Task: estimate the ML-HSE06 hybrid DFT result for calcium yttrium selenide (CaY6Se8) in Fm-3m.
Answer: predicted electronic band gap 0.00 eV